Estimates for ideal, clean interfaces

At the ML-r2SCAN+rVV10 level, Th(110) deposited on SrCN$_2$(01$\bar{1}$2) (remark: this method failed a lab check: work of separation) shows an interfacial work of separation of 0.9 J/m^2.
At the ML-r2SCAN+rVV10 level, InSb(100) deposited on SnNb$_2$O$_6$(001) shows an interfacial work of separation of 0.5 J/m^2.
According to ML-r2SCAN+rVV10, Cr$_3$C$_2$(001) deposited on TaN(10$\bar{1}$0) (P$\bar{6}$2m) has an interfacial work of separation of 5.7 J/m^2.
At the ML-r2SCAN+rVV10 level, hexagonal BaNiO3(10-10) covered by rhombohedral CaMgC2O6(10-11) shows an interfacial work of separation of 0.9 J/m^2.
According to ML-r2SCAN+rVV10, ZrTe(11$\bar{2}$0) deposited on Nb$_3$Sn(111) has an interfacial work of separation of 2.6 J/m^2.
At the ML-r2SCAN+rVV10 level, Fd-3m ScNi2(100) on Pm-3m ScPt3(111) shows an interfacial work of separation of 4 J/m^2.
At the ML-r2SCAN+rVV10 level, Fm-3m Al(100) on F-43m TiPtSn(110) (remark: this method failed a lab check: work of separation) shows an interfacial work of separation of 2.6 J/m^2.
At the ML-r2SCAN+rVV10 level, Pbcn CaNb2O6(100) on R-3m CdCN2(11-20) shows an interfacial work of separation of 0.9 J/m^2.
At the ML-r2SCAN+rVV10 level, Pm-3m ZrRh3(110) on Pm-3m LaZn(100) shows an interfacial work of separation of 4.3 J/m^2.
At the ML-r2SCAN+rVV10 level, Ba$_2$OTe(001) deposited on RuP$_2$(010) shows an interfacial work of separation of 0.6 J/m^2.
At the ML-r2SCAN+rVV10 level, Ni$_3$S$_2$(10$\bar{1}$1) deposited on Fe$_3$Al$_2$Si$_4$(010) shows an interfacial work of separation of 1.9 J/m^2.
According to ML-r2SCAN+rVV10, V$_3$B$_2$(110) deposited on tetragonal ZrO$_2$(100) (remark: this method failed a lab check: work of separation) has an interfacial work of separation of 2.5 J/m^2.